Compound; Symmetry; Theory; Predicted volume deformation potential of the band gap aV [eV]
SrAu2F8; I422; ML-r²SCAN; 0.55
Ba₄SrTa₁₀O₃₀; Imm2; ML-r²SCAN; -2.85